# Neural-network predictions for possibly hypothetical materials (not simulated directly)

* amorphous Ni0.58Si0.42: ML-r2SCAN (remark: a learned potential made the glass) formation energy per atom -0.40 eV per atom
* amorphous B67Mg24Al9 oxide: ML-r2SCAN+rVV10 (remark: a learned potential made the glass) formation energy per atom -2.69 eV per atom
* amorphous Si0.61La0.28Sr0.08Al0.03O1.77: ML-r2SCAN+rVV10 (remark: a learned potential made the glass) formation energy per atom -3.27 eV per atom
* amorphous B0.64Ni0.25P0.11: ML-r2SCAN (remark: a learned potential made the glass) formation energy per atom 0.03 eV per atom
* amorphous (ZrO2)0.706(SiO2)0.225(Ga2O3)0.07: ML-r2SCAN+rVV10 (remark: a learned potential made the glass) formation energy per atom -3.32 eV per atom
* amorphous Ta0.47Te0.31W0.14Ti0.08O2.38: ML-r2SCAN+rVV10 (remark: a learned potential made the glass) formation energy per atom -2.38 eV per atom
* amorphous Zr0.73Ca0.27O1.73: ML-r2SCAN+rVV10 (remark: a learned potential made the glass) formation energy per atom -3.59 eV per atom
* amorphous silicon hafnium aluminum oxynitride (Hf/(Si+Hf+Al) = 0.37, Al/(Si+Hf+Al) = 0.22, N/(N+O) = 0.46): ML-r2SCAN+rVV10 (remark: a learned potential made the glass) formation energy per atom -2.35 eV per atom